Approximate values: calculated results with some random noise added.

The upper bound on the migration barrier (in all three dimensions) for interstitial argon diffusion in rutile germania (P4$_2$/mnm, charge state 0), according to approximate r²SCAN, is about 1.7 eV.
Approximate r²SCAN | the (Si$_{Hf}$–Al$_{Si}$) defect complex in hafnon (hafnium orthosilicate) (remark: Al_Si–Si_Hf can rearrange into a lower defect) | lowest energy found relative to the nearest pair (charge -1, 4.65 Å apart) | 0.3 eV
The approximate PBE0 data give the transition level above valence band (-1/-3) for the (N$_{i}$–B$_{Al}$) defect complex in wurtzite aluminum nitride (remark: the host may rearrange around B_Al–N_i(-3); B_Al–N_i(-3) may not be converged) as 5.94 eV.
Within approximate r2SCAN+rVV10, the work of separation for the rhombohedral InSe(0001)/SiO$_2$(001) [I$\bar{4}$2d] interface comes to about 1.01 J/m².
Density functional theory with approximate HSE puts the metastable transition level above valence band (+1/0) for the (N$_{O}$–Mg$_{Zn}$) defect complex in B4 zinc(II) oxide at about 0.45 eV.
